Predictions of a model fitted to DFT for materials that may not exist.

When amorphous Sb47Al37Ti16 oxynitride with 20% N is calculated with ML-r²SCAN (remark: a learned potential made the glass), the formation energy is -2.1 eV/atom. When amorphous Ge<sub>0.47</sub>Si<sub>0.15</sub>Te<sub>0.13</sub>Se<sub>0.25</sub> is calculated with ML-r2SCAN+D3 (remark: a learned potential made the glass), the formation energy is 0.0 eV/atom. We ran ML-r²SCAN on amorphous As47La28Ti15Y10 oxide (remark: a learned potential made the glass) and found that its formation energy is -2.8 eV/atom. When amorphous Si<sub>0.65</sub>Ta<sub>0.29</sub>Ti<sub>0.06</sub>O<sub>2.145</sub> is calculated with ML-r²SCAN (remark: a learned potential made the glass), the formation energy is -2.9 eV/atom. We ran ML-r²SCAN on amorphous As oxynitride with 5% N (remark: a learned potential made the glass) and found that its formation energy is -1.7 eV/atom. When amorphous Ge<sub>0.18</sub>Sb<sub>0.25</sub>Te<sub>0.23</sub>Se<sub>0.34</sub> is calculated with ML-r2SCAN+D3 (remark: a learned potential made the glass), the formation energy is -0.1 eV/atom. We ran ML-r²SCAN on amorphous Si<sub>0.5</sub>Y<sub>0.26</sub>Ti<sub>0.24</sub>O<sub>1.87</sub> (remark: a learned potential made the glass) and found that its formation energy is -3.2 eV/atom. When amorphous Ge<sub>0.35</sub>As<sub>0.37</sub>S<sub>0.28</sub> is calculated with ML-r2SCAN+D3 (remark: a learned potential made the glass), the formation energy is 0.0 eV/atom.